According to ML-r2SCAN meta-GGA, the W₃Fe–HfSiO₄ interface (remark: a learned potential made the glass) has a W_sep (unrelaxed) of 1.9 J m-2.